Properties predicted by machine learning (not simulated directly):

Pa2AlC2(100) surface (No. 62) by ML-DFT-r2SCAN → surface energy γ 1.69 J m-2